Machine-learning estimates, not calculations

With ML-predicted hybrid DFT (HSE06), we obtain for a pair made of an interstitial vanadium atom and a Ti vacancy in anatase titania (remark: shallow levels aren't counted) a transition level above valence band (+1/-1) of 1.58 eV.